Compound, Symmetry, System, Functional, Frequency below which heat is carried (50%) [cm-1]
F6HfNa2, "P-31m, no. 162", T = 300 K, ML-DFT (r2SCAN), 46.0